Estimated by a model fitted to DFT

Task: estimate the ML-predicted r2SCAN+rVV10 result for K₂HgO₂(001) on top of ZnO(11-20).
Answer: work of separation 0.89 J/m²

Q: What does ML-predicted r2SCAN+rVV10 give for Pbcn W2C(101) on P63/mmc Zn(0001)?
A: The work of separation is 3.09 J/m².

Q: What does ML-predicted r2SCAN+rVV10 give for Pm-3m TiRu(110) on C2/m NbTe2(20-1)?
A: The work of separation is 2.01 J/m².

Q: What does ML-predicted r2SCAN+rVV10 give for Na(110) on top of hexagonal CdS(11-20) (remark: this method failed a lab check: work of separation)?
A: The work of separation is 0.85 J/m².

Task: estimate the ML-predicted r2SCAN+rVV10 result for PrCd(111) on top of rhombohedral MoS₂(0001) (remark: this method failed a lab check: work of separation).
Answer: work of separation 1.38 J/m²

Q: What does ML-predicted r2SCAN+rVV10 give for the K(110)/BaO(001) (rock salt structure) interface (remark: this method failed a lab check: a work of adhesion's change between two substrates)?
A: The work of separation is 0.24 J/m².

Q: What does ML-predicted r2SCAN+rVV10 give for SrAg₅(0001) on top of Cu₂HgGeS₄(103) (remark: this method failed a lab check: work of separation)?
A: The work of separation is 1.46 J/m².

Q: What does ML-predicted r2SCAN+rVV10 give for MgB₂(10-10) on top of Rb₂Te(111) (remark: this method failed a lab check: work of separation)?
A: The work of separation is 0.66 J/m².

Task: estimate the ML-predicted r2SCAN+rVV10 result for Zn(0001) on HfO2(110) (polar orthorhombic hafnia structure) (remark: this method failed a lab check: a work of adhesion's change between two substrates).
Answer: work of separation 1.04 J/m²

Task: estimate the ML-predicted r2SCAN+rVV10 result for TiRe(110) on top of trigonal SiO₂(10-10) (remark: this method failed a lab check: work of separation).
Answer: work of separation 3.42 J/m²

Task: estimate the ML-predicted r2SCAN+rVV10 result for YRh₂(111) on top of Th(111).
Answer: work of separation 3.48 J/m²

Task: estimate the ML-predicted r2SCAN+rVV10 result for LuRh₂(100) on top of AlN(11-20) (remark: this method failed a lab check: work of separation).
Answer: work of separation 2.79 J/m²